ML-DFT (r2SCAN) predicts that Ru7Ti3O20 (Cmmm) (remark: without LO-TO splitting) has an ω_max(Γ) of 760 cm⁻¹.